| formula | method | remark | result |
|---|---|---|---|
| melt-quenched amorphous Sb₂₅Ga₁₁Te₄₄Se₂₀ | ML-hybrid DFT (HSE06) | a learned potential made the glass | estimated gap without tail states 1.44 eV |
| melt-quenched amorphous Ga₁₇Al₁₀S₇₃ | ML-r2SCAN+D3 | a learned potential made the glass | estimated gap without tail states 1.84 eV |
| melt-quenched amorphous Ge₄₀Ga₁₄Si₁₅Te₃₁ | ML-r2SCAN+D3 | a learned potential made the glass | estimated gap without tail states 1.23 eV |
| amorphous Al42Si37Sc12Mg9 oxynitride with 37% N | ML-DFT (r2SCAN) | a learned potential made the glass | estimated bandgap with tail states 3.09 eV |
| melt-quenched amorphous Sc₀.₆Si₀.₄O₀.₉₇₈N₀.₄₈₂ | ML-hybrid DFT (HSE06) | a learned potential made the glass | estimated bandgap with tail states 4.08 eV |
| melt-quenched amorphous As₁₇Ge₆₇Te₁₆ | ML-r2SCAN+D3 | a learned potential made the glass | estimated gap without tail states 1.15 eV |
| amorphous As30Ga23S47 | ML-r2SCAN+D3 | a learned potential made the glass | estimated gap without tail states 1.78 eV |
| melt-quenched amorphous Ge₁₈Se₆₉Sb₁₃ | ML-r2SCAN+D3 | a learned potential made the glass | estimated gap without tail states 1.58 eV |
| melt-quenched amorphous Sb₂₅Te₅₈Se₁₇ | ML-r2SCAN+D3 | a learned potential made the glass | estimated gap without tail states 0.92 eV |
| melt-quenched amorphous 37.9La₂O₃-44.1SiO₂-17.9TiO₂ (mol%) | ML-hybrid DFT (HSE06) | a learned potential made the glass | estimated bandgap with tail states 5.02 eV |
| amorphous Si57Ta27Al16 oxide | ML-hybrid DFT (HSE06) | a learned potential made the glass | estimated bandgap with tail states 4.97 eV |
| melt-quenched amorphous Ta₀.₆₈Si₀.₁₉Y₀.₁Sc₀.₀₃O₁.₁₃₇N₀.₇₅₈ | ML-DFT (r2SCAN) | a learned potential made the glass | estimated bandgap with tail states 2.54 eV |
| melt-quenched amorphous Ge₂₇Ga₇Se₆₆ | ML-hybrid DFT (HSE06) | a learned potential made the glass | estimated gap without tail states 2.18 eV |
| amorphous Si69Sc20Ta11 oxynitride with 32% N | ML-hybrid DFT (HSE06) | a learned potential made the glass | estimated bandgap with tail states 3.95 eV |
| melt-quenched amorphous 54Al₂O₃-23Sc₂O₃-23GeO₂ (mol%) | ML-DFT (r2SCAN) | a learned potential made the glass | estimated bandgap with tail states 4.05 eV |
| melt-quenched amorphous Sb₂₀Ga₁₂Te₅₅S₁₃ | ML-r2SCAN+D3 | a learned potential made the glass | estimated gap without tail states 1.06 eV |
| melt-quenched amorphous Ge₁₂Sb₁₀S₆₉Te₉ | ML-r2SCAN+D3 | a learned potential made the glass | estimated gap without tail states 1.72 eV |
| melt-quenched amorphous Sb₃₃Ge₁₁Ga₅Se₅₁ | ML-r2SCAN+D3 | a learned potential made the glass | estimated gap without tail states 1.37 eV |
| melt-quenched amorphous Ge₁₈As₁₀S₃₉Te₃₃ | ML-hybrid DFT (HSE06) | a learned potential made the glass | estimated gap without tail states 1.91 eV |
| amorphous Si74Mo21Sc5 oxide | ML-DFT (r2SCAN) | a learned potential made the glass | estimated bandgap with tail states 3.35 eV |
| amorphous Ge16Si14Te44Se26 | ML-hybrid DFT (HSE06) | a learned potential made the glass | estimated gap without tail states 1.65 eV |
| melt-quenched amorphous Ge₃₇Sb₁₄Te₄₉ | ML-hybrid DFT (HSE06) | a learned potential made the glass | estimated gap without tail states 1.19 eV |
| melt-quenched amorphous 50.4La₂O₃-26.5Ta₂O₅-23SiO₂ (mol%) | ML-DFT (r2SCAN) | a learned potential made the glass | estimated bandgap with tail states 4.15 eV |
| amorphous Sb24As23Se53 | ML-r2SCAN+D3 | a learned potential made the glass | estimated gap without tail states 1.49 eV |